A fitted model's guesses for known or invented materials

formula & space group & theory & elastic modulus c13 [GPa] \\
\hline
rhombohedral Sr₈RhN₄ & R-3m & ML-r²SCAN+rVV10 & 19 \\
tetragonal PbTe₃S₆ & P-4m2 & ML-DFT (r2SCAN) & 19 \\
Ba9Sb3N2 & P-3m1 & ML-r²SCAN+rVV10 & 18 \\
tetragonal Mn₄AgTi₃ & P4/mmm & ML-DFT (r2SCAN) & 68 \\
orthorhombic AgNO₃ & - & ML-DFT (r2SCAN) & 33 \\
monoclinic Zr₆C₅ & C2/m & ML-DFT (r2SCAN) & 99 \\
rhombohedral RhCu₄ & R-3m & ML-DFT (r2SCAN) & 104 \\
hexagonal Yb₂Fe₁₂Co₅Si₁₃ & P6/mmm & ML-DFT (r2SCAN) & 81 \\
tetragonal Zn₃₂Pd₃Pt₄W₃ & P4/mmm & ML-DFT (r2SCAN) & 114 \\
NbIr2 & Cmmm & ML-DFT (r2SCAN) & 229 \\
monoclinic BiAuO₂ & C2/m & ML-DFT (r2SCAN) & 42 \\
trigonal Sc₄Cu₇Be & P-3m1 & ML-DFT (r2SCAN) & 71 \\